Machine-learned estimates follow: all values approximate what the named method would give, and none is a calculation or measurement. Some random noise has been added.

The ML-predicted DFT-HSE06 value of the E_bind for neutral pair from neutral constituents (positive = bound) for a substitutional nitrogen impurity complexed with a substitutional oxygen impurity (N_Ge–O_Ge) in diamond-cubic germanium (Fd-3m, #227) is about 1.68 eV.
At the ML-predicted DFT-r2SCAN level, the work of separation after relaxation for ruthenium (0001) on lithium fluoride (001) with fluorine at an areal density of 12.7 nm^-2 trapped beneath the film (remark: not checked against measurements) is 0.1 J/m^2.
Here the E_bind for neutral defects (positive = bound) for a defect pair of a substitutional C dopant and a substitutional Y dopant in diamond cubic Si (Fd-3m, #227) is given by ML-predicted DFT-HSE06 as 1.94 eV.
As for the platinum (111)/dinickel boride (101) stack with carbon impurities at 5.2e14 cm⁻² between the layers (remark: this method has passed no lab check, and failed one on pairs that react), the film-substrate work of separation (including relaxation, with the impurity remaining on the surface where it is more stable) with ML-predicted r2SCAN+rVV10 comes out at 3.4 J/m^2.
ML-predicted DFT-HSE06 | the complex formed by Fe at an interstitial site and vanadium at an interstitial site in Si | binding energy (positive = bound) for neutral pair from neutral constituents | 1.23 eV
The ML-predicted DFT-HSE06 result for the incremental binding energy (separate cluster and interstitial minus the combined complex, all neutral) of an interstitial aluminum atom attached to a dopant-vacancy complex of composition In2V in diamond-cubic Ge is 3.9 eV.
For aluminum at a site normally held by Si at the interface of niobium digermanide on silicon (110) (remark: an idealized interface), the ML-predicted DFT-r2SCAN solute segregation energy (energy with the dopant at its preferred interface site less that with it in the semiconductor) is about -1.5 eV.
For S substituting for O paired with interstitial C (S_O–C_i) in rhombohedral lanthanum aluminate, the complex binding energy (energy released on pairing) for neutral pair from neutral constituents at the ML-predicted DFT-HSE06 level of theory is 0.52 eV.
The ML-predicted DFT-HSE06 result for the pair binding strength (energy by which the neutral pair lies below its separate neutral constituents) of the Mo monovacancy adjacent to the Au_Mo substitutional defect in single-layer molybdenum diselenide is about 0.9 eV.
For a system consisting of an extra tungsten atom between lattice sites at the interface of silicon (001) with an overlayer of niobium-germanium (remark: an idealized interface), the ML-predicted DFT-r2SCAN segregation energy (dopant energy at the best interface site minus that inside the semiconductor) is -2.7 eV.
In ML-predicted DFT-HSE06, the complex binding energy (neutral defects, positive means attraction) associated with a Sr_Si-F_i pair in zinc-blende SiGe (F-43m, cubic, an ordered alloy) is 1.5 eV.
